Estimates for ideal, clean interfaces

Ta2Ni(110) (I4/mcm) grown on P(010) (Cmce); ML-predicted r²SCAN+rVV10 (remark: this method failed a lab check: work of separation); ideal work of separation 3.7 J m⁻²
MgS(100) (Fm-3m) grown on Ar(111) (Fm-3m); ML-predicted r²SCAN+rVV10; ideal work of separation 0.1 J m⁻²